# Surrogate-model predictions for materials that may not exist

We ran ML-r²SCAN on layered perovskite K2MgF4 (at 300 K) and found that its isotopically pure lattice thermal conductivity is 3.9 W/(m K). We ran ML-HSE06 on Si on Sb's site in CaMgSbF [P4/nmm] (remark: further charges may be stable) and found that its transition level above valence band (+1/0) is 0.14 eV. We ran ML-r²SCAN on Zr4ScC2Sb [P-6m2, #187] and found that its shear modulus is 61 GPa. We ran ML-r²SCAN with HSE06's shift on amorphous GeAsSbTe (atomic ratio Ge:As:Sb:Te = 23:23:43:11) (remark: a learned potential made the glass; this method failed a lab check) and found that its predicted Tauc gap is 0.27 eV. We ran ML-r²SCAN on the (102) face of Fe6CoRh [P4/mmm, #123] and found that its work function is 4.27 eV. When Rb3Li3Tl3RuCl12 [C2, #5] is calculated with ML-r²SCAN+rVV10, the energy of formation is -1.62 eV/atom. We ran ML-r²SCAN+rVV10 on Th3S6Br4Cl2 [C2/m, #12] and found that its hole mass is 3.2 m_e. We ran ML-r²SCAN on AlTiC2 [P4/mmm, #123] (remark: without LO-TO splitting) and found that its top optical phonon is 726 cm-1. We ran ML-r²SCAN on Zr11NbSn6 [P-31m, #162] and found that its shear modulus is 53 GPa. We ran ML-r²SCAN on the (101) face of MnPd4 [I4/m, #87] and found that its surface energy is 1.83 J/m2. We ran ML-r²SCAN with HSE06 band edges on the TaV2/AlGaN2(000-1) metal-semiconductor junction (remark: this method failed a lab check) and found that its electron barrier is 1.67 eV. When a-AlPrO3 deposited on 4H-SiC is calculated with ML-r²SCAN with hybrid band edges (remark: a learned potential made the glass; this method failed a lab check; 4f levels left out), the electron barrier is 0.72 eV. We ran ML-r²SCAN+rVV10 with HSE06 band edges on B_Mg in Mg2AlGe2P5 [P21, #4] (remark: further charges may be stable) and found that its transition level above valence band (0/-1) is 1.77 eV. We ran ML-r²SCAN+rVV10 on the (401) face of N2O3F4 [Cmcm, #63] and found that its ionization energy is 8.77 eV. When Pnma CuSbS2(001) on Fm-3m BaF2(111) is calculated with ML-r²SCAN+rVV10 with HSE06 band edges, the valence offset (film less substrate) is 4.02 eV. We ran ML-r²SCAN on SrCa2H6 [P4/mmm, #123] and found that its mean electron mass is 0.53 m_e. We ran ML-HSE06 on MgSn(BiO3)2 [R-3] and found that its predicted band gap is 4.18 eV. We ran ML-HSE06 with spin–orbit coupling on the Ga0.875In0.125As/Mg0.75Cd0.25S interface, coherently strained to (001)-oriented GaAs (remark: this method failed a lab check) and found that its hole barrier from the first layer into the second is 2.23 eV. We ran ML-r²SCAN on the (10-1) surface of LiSb3O8 [P21/c] (from the bulk band edges) and found that its ionization energy is 8.29 eV. We ran ML-r²SCAN on a dilute P solute in Au [Fm-3m] and found that its heat of solution from its element is 1.44 eV. We ran an ML model of a dielectric-dependent hybrid with spin–orbit coupling on the SrSnO3/PbTi0.5Sn0.5O3 interface, coherently strained to (001)-oriented La0.5Y0.5AlO3 (remark: this method failed a lab check) and found that its hole barrier from the first layer into the second is -1.65 eV. When a crystalline La3Al/a-SiO2 stack is calculated with ML-r²SCAN (remark: a learned potential made the glass), the unrelaxed work of separation is 2.93 J/m². We ran ML-r²SCAN+rVV10 on HfZr3N2 [P-3m1] and found that its predicted band gap is 0.00 eV. When PbHf0.5Ge0.5O3/KNbO3 on YScO3(001) is calculated with an ML model of a dielectric-dependent hybrid with spin–orbit coupling (remark: this method failed a lab check), the hole barrier from the first layer into the second is 0.74 eV.